Machine-learning estimates, not calculations

When the Sr(10-10) [P6$_{3}$/mmc]/YPtSb(110) [F-43m] interface is calculated with ML-r2SCAN+rVV10 (remark: this method failed a lab check: work of separation), the work of separation is 1.79 J/m².
When the WSi$_{2}$(110) [I4/mmm]/Ti$_{3}$B$_{4}$(001) [Immm] interface is calculated with ML-r2SCAN+rVV10, the work of separation is 3.78 J/m².
We ran ML-r2SCAN+rVV10 on the CoGa(111) [Pm-3m]/LuIr$_{2}$(111) [Fd-3m] interface and found that its work of separation is 4.02 J/m².
We ran ML-r2SCAN+rVV10 on the CsAu(110) [Pm-3m]/BaSnO$_{3}$(110) [Pm-3m] interface and found that its work of separation is 0.98 J/m².
When Immm LiC(011) on Cmcm BaCu4S3(021) is calculated with ML-r2SCAN+rVV10, the work of separation is 1.02 J/m².
When the Ni$_{3}$Si(111) [Pm-3m]/PtS$_{2}$(0001) [P-3m1] interface is calculated with ML-r2SCAN+rVV10 (remark: this method failed a lab check: work of separation), the work of separation is 1.29 J/m².
When P6222 NbGe2(0001) on P-3m1 MgBe2N2(0001) is calculated with ML-r2SCAN+rVV10 (remark: this method failed a lab check: work of separation), the work of separation is 1.45 J/m².
When the VTc(111) [Pm-3m]/V$_{2}$B$_{3}$(111) [Cmcm] interface is calculated with ML-r2SCAN+rVV10, the work of separation is 4.35 J/m².